Ge–Si₀.₆₅₆₂₅Ge₀.₂₅Sn₀.₀₉₃₇₅ heterointerface, coherently strained to (110)-oriented Si₀.₅Ge₀.₅ by ML-HSE06 + spin-orbit coupling (remark: this method failed a lab check) => ΔE_v (Ge relative to Si₀.₆₅₆₂₅Ge₀.₂₅Sn₀.₀₉₃₇₅) 0.43 eV
ZnSe/GaAs0.375P0.625 on Zn0.375Cd0.625Se(001) by ML-HSE06 + spin-orbit coupling (remark: this method failed a lab check) => ΔE_v (ZnSe relative to GaAs₀.₃₇₅P₀.₆₂₅) -0.70 eV
In₀.₈₁₂₅Al₀.₁₈₇₅As₀.₆₂₅P₀.₃₇₅–MgS₀.₁₂₅Se₀.₈₇₅ heterointerface, coherently strained to (001)-oriented Si₀.₅Ge₀.₅ by ML-HSE06 + spin-orbit coupling (remark: this method failed a lab check) => ΔE_v (In₀.₈₁₂₅Al₀.₁₈₇₅As₀.₆₂₅P₀.₃₇₅ relative to MgS₀.₁₂₅Se₀.₈₇₅) 1.78 eV
InAs₀.₃₇₅P₀.₆₂₅–GaSb heterointerface, coherently strained to (001)-oriented GaSb by ML-HSE06 + spin-orbit coupling (remark: this method failed a lab check) => ΔE_v (InAs₀.₃₇₅P₀.₆₂₅ relative to GaSb) -0.69 eV